ML estimates for possibly hypothetical materials (not first-principles results):

ML-HSE06 run on GeKPrSe4 (P21, monoclinic), vacancy on the Se sublattice (VSe) (remark: further charges may be stable; 4f levels left out) finished: acceptor ionization energy (-1/0) = 2.17 eV
ML-r2SCAN with HSE06 band edges run on CsFe2Te2 (Cmmm, orthorhombic), Sb on the Fe site (SbFe) (remark: further charges may be stable) finished: acceptor ionization energy (-1/0) = 0.93 eV
ML-r2SCAN with HSE06 band edges run on Cu2ZnSiS4 (Pc), Al on Si's site (remark: further charges may be stable) finished: acceptor ionization energy (-1/0) = 0.21 eV
ML-DD-RSH-CAM run on CdInAsS (R3m), Ag on Cd's site (remark: further charges may be stable) finished: acceptor ionization energy (-1/0) = 0.17 eV